Properties predicted by machine learning for real and hypothetical materials (not first-principles results)

CuGa5F8 (P-42m) by ML-r²SCAN+rVV10 (remark: without LO-TO splitting) => highest-frequency Γ mode without LO–TO splitting 480 1/cm
GeB2O4 (R-3) by ML-r²SCAN (remark: without LO-TO splitting) => highest-frequency Γ mode without LO–TO splitting 1293 1/cm
BaYSiH (P3m1) by ML-r²SCAN (remark: without LO-TO splitting) => highest-frequency Γ mode without LO–TO splitting 869 1/cm
CeY5Mg3TaN10 (Immm) by ML-r²SCAN (remark: without LO-TO splitting) => highest-frequency Γ mode without LO–TO splitting 678 1/cm
La24In7GaO48 (Cm) by ML-r²SCAN (remark: without LO-TO splitting) => highest-frequency Γ mode without LO–TO splitting 612 1/cm
Cr6PoTeO16 (P2/m) by ML-r²SCAN (remark: without LO-TO splitting) => highest-frequency Γ mode without LO–TO splitting 795 1/cm
Na2SiS3 (P21/c) by ML-r²SCAN (remark: without LO-TO splitting) => highest-frequency Γ mode without LO–TO splitting 596 1/cm
Ta4AlN (C2/m) by ML-r²SCAN (remark: without LO-TO splitting) => highest-frequency Γ mode without LO–TO splitting 597 1/cm
BaZn2(AlS3)2 (P212121) by ML-r²SCAN (remark: without LO-TO splitting) => highest-frequency Γ mode without LO–TO splitting 496 1/cm
Th3Cd6HgGe3P14 (P-1) by ML-r²SCAN (remark: without LO-TO splitting) => highest-frequency Γ mode without LO–TO splitting 404 1/cm
Sr2ZnAsP (Cmc21) by ML-HSEsol (remark: without LO-TO splitting) => highest-frequency Γ mode without LO–TO splitting 273 1/cm
Y3O4Cl (Cmcm) by ML-r²SCAN (remark: without LO-TO splitting) => highest-frequency Γ mode without LO–TO splitting 600 1/cm
AlIn3Ga4Sb2P6 (C2/c) by ML-HSEsol (remark: without LO-TO splitting) => highest-frequency Γ mode without LO–TO splitting 405 1/cm
FeCo2(PO4)3 (C2) by ML-r²SCAN+U (remark: without LO-TO splitting) => highest-frequency Γ mode without LO–TO splitting 1173 1/cm
ZnBGaTe2Se2 (P1) by ML-r²SCAN+rVV10 (remark: without LO-TO splitting) => highest-frequency Γ mode without LO–TO splitting 563 1/cm
Rb2Se (P63/mmc) by ML-r²SCAN+rVV10 (remark: without LO-TO splitting) => highest-frequency Γ mode without LO–TO splitting 122 1/cm
PtTe15O48 (R-3) by ML-r²SCAN (remark: without LO-TO splitting) => highest-frequency Γ mode without LO–TO splitting 881 1/cm
La2TeO6 (P21/c) by ML-HSE (remark: without LO-TO splitting) => highest-frequency Γ mode without LO–TO splitting 720 1/cm
Rb2Zr2O5 (I41) by ML-r²SCAN (remark: without LO-TO splitting) => highest-frequency Γ mode without LO–TO splitting 766 1/cm
Ca2YGaO5 (Fmmm) by ML-r²SCAN (remark: without LO-TO splitting) => highest-frequency Γ mode without LO–TO splitting 738 1/cm
Sm5AsS13 (P21/c) by ML-r²SCAN+rVV10 (remark: without LO-TO splitting) => highest-frequency Γ mode without LO–TO splitting 466 1/cm
LiAl2Co2F12 (P-1) by ML-r²SCAN+U (remark: without LO-TO splitting) => highest-frequency Γ mode without LO–TO splitting 675 1/cm
KTl3Cu4O4 (Cm) by ML-r²SCAN (remark: without LO-TO splitting) => highest-frequency Γ mode without LO–TO splitting 634 1/cm
MnSbF4 (I41/amd) by ML-r²SCAN+U (remark: without LO-TO splitting) => highest-frequency Γ mode without LO–TO splitting 423 1/cm
LaCuMgS3 (Cmcm) by ML-r²SCAN+rVV10 (remark: without LO-TO splitting) => highest-frequency Γ mode without LO–TO splitting 320 1/cm
Na2C2O4 (Pbam) by ML-r²SCAN (remark: without LO-TO splitting) => highest-frequency Γ mode without LO–TO splitting 1722 1/cm
ZnPd3O7 (P-1) by ML-r²SCANh (remark: without LO-TO splitting) => highest-frequency Γ mode without LO–TO splitting 687 1/cm
Cu2FeO3F (P4/nmm) by ML-r²SCAN+U (remark: without LO-TO splitting) => highest-frequency Γ mode without LO–TO splitting 682 1/cm
Na2NpS3 (P63/m) by ML-r²SCAN (remark: without LO-TO splitting) => highest-frequency Γ mode without LO–TO splitting 310 1/cm
Li4TaAs3O12 (R3) by ML-r²SCAN (remark: without LO-TO splitting) => highest-frequency Γ mode without LO–TO splitting 951 1/cm
Be3Mn4Ti3O12Se (P-43n) by ML-r²SCAN+U (remark: without LO-TO splitting) => highest-frequency Γ mode without LO–TO splitting 870 1/cm
YFeO3 (R3c) by ML-r²SCAN+U (remark: without LO-TO splitting) => highest-frequency Γ mode without LO–TO splitting 669 1/cm